A fitted model's guesses for known or invented materials:

We ran ML-r²SCAN+rVV10 with HSE06 band edges on Fm-3m Al(110) on Immm Na2PtO2(010), fit 3 (remark: this method failed a lab check) and found that its Schottky barrier to the conduction band is 1.14 eV.
When WC(10-10) [P-6m2] on top of NaScO2(10-14) [R-3m], lattice match 2 is calculated with ML-r²SCAN+rVV10 with HSE06 band edges (remark: this method failed a lab check), the Schottky barrier to the conduction band is 3.18 eV.
We ran ML-r²SCAN+rVV10 with HSE06 band edges on Ti5Te4(110) [I4/m] on top of CaGa4O7(100) [C2/c] (remark: this method failed a lab check) and found that its Schottky barrier to the conduction band is 0.80 eV.
We ran ML-r²SCAN+rVV10 with HSE06 band edges on MgAu(111) [Pm-3m] on top of BaNb2O6(021) [C222_1] (remark: this method failed a lab check) and found that its Schottky barrier to the conduction band is 0.17 eV.
We ran ML-r²SCAN+rVV10 with HSE06 band edges on CuAl(11-2) [C2/m] on top of Cu2ZnGeSe4(001) [I-42m] (remark: this method failed a lab check) and found that its Schottky barrier to the conduction band is 0.09 eV.
We ran ML-r²SCAN+rVV10 with HSE06 band edges on YP(100) [Fm-3m] on top of C(100) [Fd-3m] (remark: this method failed a lab check) and found that its Schottky barrier to the conduction band is 4.30 eV.
We ran ML-r²SCAN+rVV10 with HSE06 band edges on Yb3Si5(10-10) [P-62m] on top of La2O3(0001) [P-3m1] (remark: this method failed a lab check) and found that its Schottky barrier to the conduction band is 1.83 eV.
When Al(110) [Fm-3m] on top of InGaSb2(001) [P-4m2] [zincblende (100)] is calculated with ML-r²SCAN+rVV10 with HSE06 band edges (remark: this method failed a lab check), the Schottky barrier to the conduction band is 0.14 eV.